Rough figures, taken from calculations and perturbed at random

According to approximate HSE06, Si on Y's site next to Zr on Y's site in cubic Y2O3 [Ia-3] has a pair binding energy (Si_Y(+2) + Zr_Y(+1) → Si_Y–Zr_Y(+3)) of -0.24 eV.
According to approximate HSE06, a complex of carbon on the silicon site and a hydrogen atom at an interstitial site in 3C-SiC has an energy released by the reaction C_Si(0) + H_i(+1) + e⁻ → C_Si–H_i(0) of 2.57 eV.
According to approximate HSE06, the F_O-N_O complex in cubic In2O3 (remark: F_O–N_O(+5) may not be converged) has a transition level for +5/+4 relative to the VBM of 0.67 eV.
At the approximate HSE06 level, Ga on Zn's site next to a vacancy of O in wurtzite ZnO shows a complex binding energy, Ga_Zn(+1) + v_O(+2) → Ga_Zn–v_O(+3) of -0.83 eV.
At the approximate HSE06 level, a nearest-neighbor pair of a W atom occupying a Hf site and Ba at a Hf site in monoclinic HfO2 shows a location of ε(+1/0) above the valence band edge of 0.64 eV.
At the approximate HSE06 level, the first-neighbour pair formed by a single B atom replacing Ga and Si on the Ga sublattice in zinc-blende GaAs shows a E_B (neutral) of -0.31 eV.
At the approximate HSE06 level, the first-neighbour pair formed by a single F atom replacing O and a single Ti atom replacing Hf in hafnon, HfSiO4 shows a ε(+1/0) − E_V of 3.42 eV.
At the approximate HSE06 level, Sc substituting for Mg next to Sc replacing a Mg atom in B1 MgO shows a +2/+1 level, VBM-referenced of 4.92 eV.
According to approximate HSE06, the Mg_B-N_B pair in hexagonal BN has a complex binding energy for total charge +2 of 1.15 eV.
According to approximate HSE06, germanium on the silicon site beside boron substituting for silicon in alpha-quartz SiO2 has an energy of the +1/0 transition above the valence band top of 0.14 eV.
At the approximate HSE06 level, Ta on Zr's site next to a vacancy of Zr in m-ZrO2 (remark: the host may rearrange around Ta_Zr–v_Zr(+1); the host may rearrange around Ta_Zr–v_Zr(0)) shows a transition level for +1/0 relative to the VBM of 2.28 eV.
According to approximate HSE06, Hf replacing a Si atom paired with Hf in place of one Si atom in β-Si3N4 [P63/m] (remark: some electrons of Hf_Si–Hf_Si(-3) may be the host's own; some electrons of Hf_Si(-2) may be the host's own) has a binding energy (positive if they attract) (Hf_Si(-2) + Hf_Si(-1) → Hf_Si–Hf_Si(-3)) of 0.13 eV.
At the approximate HSE06 level, fluorine substituting for oxygen paired with an extra, interstitial oxygen atom in α-Al2O3 (remark: the host may rearrange around F_O–O_i(+1); F_O–O_i(-1) has rearranged away from the named sites) shows a ε(+1/-1) − E_V of 2.88 eV.
According to approximate HSE06, a vacancy left by a missing N atom and substitutional Be on the Ga site on neighbouring sites in hexagonal GaN has a neutral complex dissociation energy of 3.61 eV.
At the approximate HSE06 level, the Be_In-N_P pair in zinc-blende InP shows a binding energy (positive if they attract) (between neutral defects) of 0.2 eV.
At the approximate HSE06 level, the V_Cd-V_Cd complex in zinc-blende CdTe [F-43m] (remark: v_Cd–v_Cd can rearrange into a lower defect) shows a ε(-2/-3) − E_V of 1.07 eV.